Estimates, from a fitted model

For each compound: ML-estimated elastic stiffness c_44 [gigapascals]; ML-estimated Young's modulus [GPa]; ML-estimated melting point T_m [kelvin]; ML-estimated bulk modulus [GPa]
Sr3In0.7Co1.3O6 (space group R-3c, no. 167) | 50, 140, 1800, 120
NaSrF3 | 25.7, 73, 1300, 55
KTaS0.75O2.25 | 57, 180, 1600, 114
Mn0.6Fe0.4S | 27.7, 72, 1500, 62
Ca0.92Mn0.08F2 | 36.4, 100, 1500, 86
FePr2O4 (space group Fd-3m, no. 227) | 53, 140, 2000, 135
Mg0.05Ba0.95LiF3 | 46.7, 110, 1200, 75
RuFeRe | 178, 390, 2100, 295
Mo3Sb2.8Te4.2 | 48.0, 100, 1400, 66
Zr7Ge | 48.8, 130, 1800, 103
PrV3SnHg | 51, 130, 1500, 102
CuSc2 | 24.7, 75, 1200, 74
VTiPt | 75, 200, 1900, 201
Sm0.9Gd0.1 | 23.0, 50, 1300, 37.0
Fe0.09Ni0.91 | 129, 220, 1700, 189
Rb3Zn1.8Ni0.2F7 | 20.5, 56, 1100, 48.2
RuCO3 | 68, 160, 1200, 140
Y7V3 | 25.6, 62, 1300, 52
Mo2Ni10Ca | 86, 210, 1600, 182
Zn0.74Fe0.162Co0.018Mg0.08Al1.99O4 (space group Fd-3m, no. 227) | 146, 270, 2100, 212
EuNi1.72K0.25As2 | 29.0, 75, 1400, 48.3
AgRb2SbCl6 | 7.8, 22, 700, 24.8
Y2Os2O7 | 94, 220, 2000, 198
Pb3Zr3Li2S10 | 22.6, 61, 1300, 48.8
EuV0.85Nb0.15O3 | 91, 220, 2100, 180
SiNiTe3 | 11.0, 45, 1000, 35.7
Ag2Cd | 38.9, 66, 980, 88
Ni0.35Au0.65 | 63, 120, 1300, 174
Cr0.11Ir0.89 | 269, 529, 2500, 324
Cr2NaRb3O8 | 13.9, 38, 1100, 30.7
Y0.43Zr0.57 | 29.7, 74, 1500, 62
LiSbSe3 (space group R3c, no. 161) | 12.1, 31, 700, 27.4